# Machine-learning estimates for materials that may not exist

monolayer molybdenum diselenide in contact with thallium (0001) by ML-r2SCAN+rVV10 with HSE06 band edges (remark: this method failed a lab check) => electron barrier 0.36 eV
orthorhombic Ca3FeSn2O9 (space group No. 38) by ML-HSE06 => estimated band gap 1.18 eV